Estimates, from a fitted model

For each compound: ML-estimated static dielectric constant; ML-estimated band gap [eV]
LiAsW2O9 13.8, 3.85
NiS1.6Se0.4 [Pa-3] 13.0, 0.37
zirconium yttrium oxide Zr0.94Y0.06O1.926 [Fm-3m] 36.2, 5.18
Rb3Co3SiNiF15 5.7, 4.39
Ba2HoNbCe0.018S0.4829O5.5531 35.5, 2.84
Cd4B6O13 7.9, 4.56
Ti0.25Si0.15Zr0.1Hf0.25Ge0.25O2 [Pbcn] 19.9, 3.58
Ir2Pr5NO10 [C2/m] 17.7, 1.80